Formula & Symmetry & Theory & Remark & Result \\
\hline
a-Ti21Te67Se12 & - & ML-DFT (r2SCAN) & a learned potential made the glass & DC dielectric constant 28.3 \\
NaBeTaO4 & Pnma & ML-hybrid DFT (HSE06) & - & predicted Eg 5.05 eV \\
KAgO (110) with a Tm2O2S (0001) overlayer & - & ML-r2SCAN+rVV10 & this method failed a lab check & interfacial work of separation 0.54 J m⁻² \\
HfTa2N2 & P63/mmc & ML-DFT (r2SCAN) & - & predicted Eg 0.00 eV \\